Machine-learning estimates, not calculations

{"compound": "monoclinic hafnium oxide", "space_group": "P2₁/c, no. 14", "system": "pair made of a vanadium interstitial and a substitutional Ag impurity at the Hf site", "method": "estimated DFT-HSE06", "pair binding energy (Ag_{Hf}³⁻ + vanadiumᵢ²⁺ -> (Ag_{Hf}–vanadiumᵢ)¹⁻, energy cost of separating the pair) [eV]": 2.41}